Estimates, from a fitted model

Columns: ML-estimated Debye temperature [K]; ML-estimated volume per atom [Å³ per atom]; ML-estimated bulk modulus K [GPa]; ML-estimated energy of formation [eV per atom]
Nd0.95Ca0.05Ni0.72Bi2.14 | 184 25.7 72 -0.64
Ca2GaYSr2S7 | 317 23.4 56 -2.12
Pt4Cu3LaSe12 [Im-3] | 220 20.9 74 -0.54
NiAl4MnEr | 455 16.45 105 -0.50
TbNi2Pb | 231 17.78 96 -0.42
Li2AlPd0.85Ca0.15 | 347 15.23 59 -0.45
CuAsPbSe3 | 175 24.8 32.2 -0.28
BaMnTeO6 | 363 14.45 91 -2.03
Rh2SrSi2 | 353 17.61 92 -0.93
NiFe2V | 448 11.70 179 -0.11
CoCu | 386 11.46 155 0.07
ReC2 | 756 9.07 401 -0.02
PtAl4Sr | 355 19.63 83 -0.65
PrZn13 [Fm-3c] | 357 16.07 85 -0.21
Ge5Ni3Sc2 | 363 15.33 125 -0.62
Zn0.95P0.05 | 313 15.38 75 -0.07